Formula; Symmetry; Theory; Result
Lu₂Zr₇As₉Au₃; R3m, #160; ML-DFT-r2SCAN; intensity reflection coefficient at 550 nm 43.4 %
CaCoO2; R-3m; ML-r2SCAN+U and HSE06; real part of the refractive index 2.01
RuCoB; C2/m, #12; ML-DFT-r2SCAN; intensity reflection coefficient at 633 nm 61.1 %
NaNpBr6; R-3m; ML-r2SCAN+rVV10 shifted to the HSE06 gap; energy at which direct absorption first reaches 10 per micrometre 2.22 eV